| crystal | symmetry | case | method | remark | result |
|---|---|---|---|---|---|
| SnWO3F2 | P21 | - | ML-DFT-HSE06 | - | electronic permittivity 3.92 |
| NaAl3 | Cmcm | (111) surface | ML-DFT-r2SCAN | - | work function 3.61 eV |
| amorphous Ge33S43Se24 | - | - | ML-r2SCAN with HSE06's shift | a learned potential made the glass; this method failed a lab check | estimated Tauc gap 1.94 eV |
| Li4MgBeIn4Se4S6 | P21/m | - | ML-r2SCAN+rVV10 | - | formation energy -1.11 eV per atom |
| Na2Zn8BP7 | P21 | - | ML-DFT-r2SCAN | - | hole mass 0.72 m_e |
| HgMnTe3O12 | C2/c | - | ML-DFT-HSE06 | - | estimated band gap 3.07 eV |
| interface of ZnS0.1875Te0.8125 with AlSb, pseudomorphic on GaSb(110) | - | - | ML-HSE06 + SOC | this method failed a lab check | hole barrier from the first layer into the second -0.52 eV |
| NdSe(100) contact on ZnRh2O4(110) | - | - | ML-r2SCAN+rVV10 with HSE06 band edges | this method failed a lab check; 4f levels left out | electron barrier 1.27 eV |
| Na4CaP6O18 | C2/c | (11-1) surface | ML-DFT-r2SCAN | - | surface energy 0.51 J/m² |
| AuIn2(111)/single-layer ZrNCl junction | - | - | ML-r2SCAN+rVV10 | - | unrelaxed work of separation 0.29 J/m² |
| Zn2Si(100) [Pnma] with a 1T'-MoTe2(001) overlayer | - | - | ML-r2SCAN+rVV10 | this method failed a lab check | work of separation 0.49 J/m² |
| Si14H12CdN4OS2 | C2/c | - | ML-r2SCAN+rVV10 | - | hole mass 2.67 m_e |